# Learned estimates of DFT results

Compound & Space group & Case & Functional & Remark & Result \\
\hline
cesium potassium mercury fluoride (Cs$_{9}$K$_{2}$HgF$_{13}$) & #221 & migration of the F vacancy, ion charge: -1, path: the easiest & ML-HSE06 on a learned potential's paths & - & migration barrier E$_{m}$ 0.43 eV \\
Sn$_{2}$Sb$_{2}$Te$_{5}$Se$_{5}$(0001) surface & #174 & - & ML-DFT (r2SCAN) & - & WF 5.03 eV \\
Hf-Sn compound Hf$_{3}$Sn & #194 & - & ML-DFT (r2SCAN) & - & formation energy -0.25 eV/atom \\
Ba-V-Bi compound BaVBi$_{3}$ & #194 & - & ML-hybrid DFT (HSE06) & - & predicted band gap 0.00 eV \\
RbZrBe$_{2}$InF$_{10}$ & #2 & - & ML-r2SCAN and HSE06 & - & ε(0) 11.3 \\
crystalline AlZn in contact with ZrO$_{2}$ & - & - & ML-DFT (r2SCAN) & a learned potential made the glass & unrelaxed W$_{ad}$ 2.02 J m⁻² \\
ZnPd2AuO6 & Cmmm & - & ML-DFT (r2SCAN) & - & free-carrier plasma frequency 1.97 eV \\
CaCr$_{2}$O$_{2}$(PO$_{4}$)$_{2}$ & #70 & - & ML-r2SCAN+U & - & modulus of rigidity (G) 81 GPa \\
HfSc4VCoN5 & Pmm2 & - & ML-DFT-PBEsol & - & K$_{0}$ 211 GPa \\
C$_{12}$H$_{9}$N$_{2}$O$_{5}$PV & #1 & - & ML-r2SCAN+rVV10 & - & m$_{e}$* 11.8 m₀ \\
Na$_{3}$Dy$_{6}$Hf$_{2}$Co$_{3}$Ru$_{6}$(100) surface & #71 & - & ML-DFT (r2SCAN) & - & WF 2.70 eV \\
Cu$_{4}$SiBi$_{2}$P$_{2}$Se$_{5}$ & #82 & - & ML-DFT-PBEsol & - & K$_{0}$ 66 GPa \\
tin & #141 & dilute Cr dopant & ML-DFT (r2SCAN) & - & enthalpy of dissolution of the solute from its elemental form 0.97 eV \\
Pt (100) deposited on MgPSe$_{3}$ (0001) & - & - & ML-r2SCAN+rVV10 & this method failed a lab check & interface separation energy 1.56 J m⁻² \\
glassy lanthanum titanium aluminum silicon oxide (Ti/(La+Ti+Al+Si) = 0.16, Al/(La+Ti+Al+Si) = 0.05, Si/(La+Ti+Al+Si) = 0.03) & - & - & ML-r2SCAN with HSE06's shift & a learned potential made the glass; this method failed a lab check & predicted E$_{Tauc}$ 4.73 eV \\
crystalline Rh on amorphous ZrO2 with 2 O/nm² between them & - & - & ML-DFT (r2SCAN) & a learned potential made the glass; this method failed a lab check & effective work function of the metal on the dielectric 5.13 eV \\